Estimated by a model fitted to DFT

According to ML-r2SCAN+rVV10, I4/mmm In(101) on Pm-3m SrTiO3(100) (remark: this method failed a lab check: work of separation) has a work of separation per unit area of 0.75 J/m^2. At the ML-r2SCAN+rVV10 level, SrTiO3 (100) grown on NaTmS2 (10-14) shows a work of separation per unit area of 1.73 J/m^2. According to ML-r2SCAN+rVV10, Y2C3 (100) grown on SrZn2P2 (10-11) (remark: this method failed a lab check: work of separation) has a work of separation per unit area of 1.36 J/m^2. At the ML-r2SCAN+rVV10 level, Pt3Si (110) grown on ScB2 (10-11) shows a work of separation per unit area of 3.63 J/m^2. According to ML-r2SCAN+rVV10, LiCl (100) grown on K3AuO (110) has a work of separation per unit area of 0.25 J/m^2. At the ML-r2SCAN+rVV10 level, hexagonal NbN (10-10) grown on YPt2 (111) shows a work of separation per unit area of 2.49 J/m^2. At the ML-r2SCAN+rVV10 level, Fm-3m Al(100) on I4/mmm SrGa4(112) shows a work of separation per unit area of 1.49 J/m^2. At the ML-r2SCAN+rVV10 level, WB (001) grown on IrO2 (100) shows a work of separation per unit area of 3.13 J/m^2.